Estimates, from a fitted model

Table. ML-estimated κ_L [W/(m K)].
Na₂SnTe₄Hg (No. 121): 0.337
GeGd3SbTe7: 0.66
NiSb2Te: 2.63
Ba₀.₀₁Eu₀.₉₉Cu₁.₈₂Sb₂: 1.58
Ca₅In₂Bi₆: 0.86
CoPdSe (No. 62): 2.66
CaP₀.₉Zr₀.₁S: 1.66
MgWP2: 10.9